Machine-learning estimates for known or invented materials

crystal, functional, remark, unrelaxed work of separation [J/m²]
Mg₃Al/a-ZrO₂ stack, ML-r2SCAN meta-GGA, a learned potential made the glass, 2.02